Estimates for ideal, clean interfaces

* Cmcm Zr3AlN(001) on Pm-3m FeRh(110): ML-predicted r2SCAN+rVV10 interface separation energy 3.41 J m-2
* Pm-3m Pd3Sn(100) on Fm-3m BaO(100): ML-predicted r2SCAN+rVV10 (remark: this method failed a lab check: work of separation) interface separation energy 1.15 J m-2
* cubic Fe(110)/orthorhombic Sr2PdO3(001) interface: ML-predicted r2SCAN+rVV10 (remark: this method failed a lab check: work of separation) interface separation energy 0.78 J m-2
* cubic AcH2(111)/orthorhombic V3B4(001) interface: ML-predicted r2SCAN+rVV10 interface separation energy 1.99 J m-2
* rhombohedral SrCN2(11-20)/trigonal SrZn2P2(10-11) interface: ML-predicted r2SCAN+rVV10 interface separation energy 0.71 J m-2
* Ta(110) coating on ThO2(111): ML-predicted r2SCAN+rVV10 (remark: this method failed a lab check: a work of adhesion's change between two substrates) work of interfacial separation per unit area 1.54 J m-2
* cubic Pd13Te3(111)/trigonal Ta2N(0001) interface: ML-predicted r2SCAN+rVV10 interface separation energy 4.52 J m-2
* cubic LaRh2(110)/rhombohedral Ga2O3(01-12) interface: ML-predicted r2SCAN+rVV10 (remark: this method failed a lab check: work of separation) interface separation energy 2.37 J m-2
* tetragonal TaRu(110)/hexagonal Pd2Si(10-10) interface: ML-predicted r2SCAN+rVV10 interface separation energy 4.24 J m-2
* W(110) [Im-3m]/hexagonal YbSi2(10-11) interface: ML-predicted r2SCAN+rVV10 interface separation energy 3.51 J m-2
* I4/mcm Ir3Si(001) on I41/a SrMoO4(001): ML-predicted r2SCAN+rVV10 (remark: this method failed a lab check: work of separation) interface separation energy 1.19 J m-2
* Fd-3m PrMg2(111) on Fm-3m TbTe(100): ML-predicted r2SCAN+rVV10 interface separation energy 1.34 J m-2
* Pm-3m Cu3Au(110) on R-3m RbSmO2(0001): ML-predicted r2SCAN+rVV10 (remark: this method failed a lab check: work of separation) interface separation energy 0.47 J m-2
* cubic Co(100)/cubic SrTl(110) interface: ML-predicted r2SCAN+rVV10 interface separation energy 2.15 J m-2
* cubic NdMg2(111)/rhombohedral CdCl2(0001) interface: ML-predicted r2SCAN+rVV10 (remark: this method failed a lab check: work of separation) interface separation energy 1.09 J m-2
* rhombohedral Sr2NI(11-20)/tetragonal BiOBr(001) interface: ML-predicted r2SCAN+rVV10 interface separation energy 0.4 J m-2
* cubic Cs(110)/cubic Ag(100) interface: ML-predicted r2SCAN+rVV10 interface separation energy 0.76 J m-2
* cubic LuIr2(110)/cubic RhSi(110) interface: ML-predicted r2SCAN+rVV10 interface separation energy 4.23 J m-2
* Pm-3m ThRh3(110) on F-43m Li2AgSb(110): ML-predicted r2SCAN+rVV10 (remark: this method failed a lab check: work of separation) interface separation energy 2.56 J m-2
* cubic CoSi2(111)/cubic VIr3(110) interface: ML-predicted r2SCAN+rVV10 interface separation energy 4.42 J m-2
* orthorhombic ZrSi2(010)/tetragonal BaMoO4(001) interface: ML-predicted r2SCAN+rVV10 (remark: this method failed a lab check: work of separation) interface separation energy 1.55 J m-2
* tetragonal In(110)/tetragonal Zr2Ni(101) interface: ML-predicted r2SCAN+rVV10 interface separation energy 2.63 J m-2
* hexagonal Tc(0001)/tetragonal Pd4S(110) interface: ML-predicted r2SCAN+rVV10 interface separation energy 4.35 J m-2
* orthorhombic Cu2HgSiS4(010)/trigonal Pr2O2Se(01-11) interface: ML-predicted r2SCAN+rVV10 interface separation energy 0.58 J m-2